GdBiO₂Br₂ [P4mm] by ML-HSE06 hybrid DFT → estimated E_gap 3.38 eV
amorphous As24Te52Se24 by ML-HSE06 hybrid DFT (remark: a learned potential made the glass) → estimated band gap (tail states excluded) 1.45 eV
SrPd₅(101̄3) [P6/mmm] by ML-RPBE → energy of oxygen adsorption with the revised Perdew–Burke–Ernzerhof (RPBE) functional 0.44 eV
Mg₂Ge(P₂O₇)₂ [C2/c] by ML-r2SCAN meta-GGA → conduction-band effective mass 0.75 m₀